Lu3Bi electrode on a-ZrO2 | ML-DFT (r2SCAN) (remark: a learned potential made the glass; this method failed a lab check) | WF_eff 3.53 eV
crystalline CuMo electrode on a-HfSiO4, interfacial oxygen 4.5 nm⁻² | ML-DFT (r2SCAN) (remark: a learned potential made the glass; this method failed a lab check) | WF_eff 4.90 eV
crystalline MoIrC2 electrode on a-ZrO2, interfacial oxygen 2 nm⁻² | ML-DFT (r2SCAN) (remark: a learned potential made the glass; this method failed a lab check) | WF_eff 4.50 eV
crystalline HfN electrode on a-HfO2 | ML-DFT (r2SCAN) (remark: a learned potential made the glass; this method failed a lab check) | WF_eff 3.55 eV
crystalline MoTa electrode on a-Al2O3 | ML-DFT (r2SCAN) (remark: a learned potential made the glass; this method failed a lab check) | WF_eff 4.15 eV
In3Si electrode on a-HfO2 | ML-DFT (r2SCAN) (remark: a learned potential made the glass; this method failed a lab check) | WF_eff 3.97 eV
Zr3Ba on amorphous ZrO2 | ML-DFT (r2SCAN) (remark: a learned potential made the glass; this method failed a lab check) | WF_eff 3.55 eV
largely disordered GaOs electrode on a-HfO2 | ML-DFT (r2SCAN) (remark: a learned potential made the glass; this method failed a lab check) | WF_eff 4.17 eV
CrNb electrode on a-ZrO2 | ML-DFT (r2SCAN) (remark: a learned potential made the glass; this method failed a lab check) | WF_eff 3.91 eV
crystalline Ti3Zn electrode on a-ZrO2 | ML-DFT (r2SCAN) (remark: a learned potential made the glass; this method failed a lab check) | WF_eff 3.65 eV
crystalline Ru3Ir electrode on a-HfO2, interfacial oxygen 2 nm⁻² | ML-DFT (r2SCAN) (remark: a learned potential made the glass; this method failed a lab check) | WF_eff 4.92 eV
largely disordered LaSr on amorphous Al2O3 | ML-DFT (r2SCAN) (remark: a learned potential made the glass; this method failed a lab check) | WF_eff 3.20 eV